Estimates for ideal, clean interfaces

HoHg(110) on FeAl6(100) | estimated r²SCAN+rVV10 | W_sep 2.38 J/m²
P6/mmm ThIr5(0001) on P63/m LaBr3(11-20) | estimated r²SCAN+rVV10 (remark: this method failed a lab check: work of separation) | W_sep 0.83 J/m²
Cr(110) on TiAl-ended Ti3AlC(111) (antiperovskite structure) | estimated r²SCAN+rVV10 (remark: this method has passed no lab check, and failed one on pairs that react) | W_sep 4.42 J/m²
cubic CdS(110) on BaMgF4(010) | estimated r²SCAN+rVV10 | W_sep 0.69 J/m²